{"compound": "Ba3Tl2O6", "space_group": "P-1", "method": "ML-r²SCAN shifted to the HSE06 gap", "direct contribution to the absorption coefficient at 589 nm [per μm]": 0.0}